# Neural-network predictions for real and hypothetical materials

ML-r2SCAN meta-GGA run on Hf3ScZnN5 [P3m1] finished: shear modulus = 123 GPa
ML-r2SCAN meta-GGA run on As in Cu at 550 K finished: free energy of segregation to grain boundaries = -0.61 eV
ML-r2SCAN meta-GGA run on Sc3FeC4/4H-SiC(000-1) contact finished: interface energy = 1.60 J/m²
ML-r2SCAN meta-GGA run on FeRhLa [Pnma] finished: formation energy = -0.35 eV per atom
ML-r2SCAN meta-GGA run on CsNdO2 [P63/mmc], at 300 K finished: isotopically pure lattice thermal conductivity = 5.4 W/(m K)
ML-r2SCAN meta-GGA run on Sc3RuC4/In2AsP(110) contact finished: interface energy = -0.24 J/m²
ML-r²SCAN+rVV10 run on CsLaOCN2(001) [P4/nmm] finished: surface energy = 0.27 J/m²
ML-r2SCAN meta-GGA run on Pt3Ir2 [R-3m] finished: plasma frequency = 7.37 eV
ML-r²SCAN+rVV10 run on bcc Ta(111) deposited on orthorhombic TlI(111) (remark: this method failed a lab check) finished: work of separation = 1.43 J/m²
ML-r2SCAN meta-GGA run on RhAl7Y8O24 [P-1] (remark: without LO-TO splitting) finished: highest zone-center phonon frequency = 756 cm⁻¹
ML-r²SCAN with HSE06 band edges run on ZrNi3/Si(110) contact (remark: this method failed a lab check) finished: electron barrier = 0.44 eV
ML-r2SCAN meta-GGA run on Cd3CO5 [P4/nmm] finished: static dielectric constant = 15.4
ML-HSE06 hybrid DFT run on Sr4SiTeWO12(001) [P-1], from the bulk band edges finished: ionization potential = 6.38 eV
ML-r²SCAN with HSE06's shift run on 44.7TiO2-43.6ZrO2-11.7La2O3 glass (mol%) (remark: a learned potential made the glass; this method failed a lab check) finished: predicted Tauc gap = 4.42 eV
ML-r²SCAN+rVV10 run on anti-Ruddlesden-Popper Ca4P2O(001) deposited on cubic Ge(110) (remark: this method failed a lab check) finished: work of separation = 0.87 J/m²
ML-r2SCAN meta-GGA run on Y3Se4Ag2 [C2/m] finished: formation energy = -1.52 eV per atom